Machine-learning estimates for real and hypothetical materials

With ML-r2SCAN+U, we obtain for Li3Sc2VO6 (C2/m) a me* of 7.1 m₀. Calculations on a film of arsenic telluride (001) on bismuth dioxide (100) with ML-r2SCAN+rVV10 with HSE06 band edges yield a VBM of the film relative to the substrate of 1.69 eV.